Machine-learning estimates for known or invented materials.

- Se-Te-Si glass (23 at.% Te and 18 at.% Si, balance Se): ML-r2SCAN (remark: a learned potential made the glass) DC dielectric constant 10.6
- amorphous Zn54Si19In14Ag13 oxide: ML-r2SCAN (remark: a learned potential made the glass) DC dielectric constant 11.7
- amorphous Ta44Ba29Zr27 oxide: ML-r2SCAN (remark: a learned potential made the glass) DC dielectric constant 17.0
- As-S-Ge-Se glass (26 at.% S, 22 at.% Ge and 17 at.% Se, balance As): ML-r2SCAN (remark: a learned potential made the glass) DC dielectric constant 10.9
- aluminum silicon yttrium hafnium oxide glass (Al$_{0.32}$Si$_{0.29}$Y$_{0.21}$Hf$_{0.18}$O$_{1.735}$): ML-r2SCAN (remark: a learned potential made the glass) DC dielectric constant 10.5
- IGZO glass (In:Ga:Zn = 54:40:6): ML-r2SCAN (remark: a learned potential made the glass) DC dielectric constant 14.3
- Te-Se-Ge glass (28 at.% Se and 10 at.% Ge, balance Te): ML-r2SCAN (remark: a learned potential made the glass) DC dielectric constant 25.0
- Te-S-Si glass (28 at.% S and 16 at.% Si, balance Te): ML-r2SCAN (remark: a learned potential made the glass) DC dielectric constant 18.2
- germanium hafnium niobium zirconium oxide glass (Ge$_{0.29}$Hf$_{0.27}$Nb$_{0.24}$Zr$_{0.2}$O$_{2.12}$): ML-r2SCAN (remark: a learned potential made the glass) DC dielectric constant 15.6
- tantalum aluminum titanium oxide glass (Ta$_{0.53}$Al$_{0.3}$Ti$_{0.17}$O$_{2.115}$): ML-r2SCAN (remark: a learned potential made the glass) DC dielectric constant 15.7
- amorphous Si94Sr6 oxynitride with 81% N: ML-r2SCAN (remark: a learned potential made the glass) DC dielectric constant 8.4
- niobium yttrium oxide glass (Nb$_{0.65}$Y$_{0.35}$O$_{2.15}$): ML-r2SCAN (remark: a learned potential made the glass) DC dielectric constant 21.7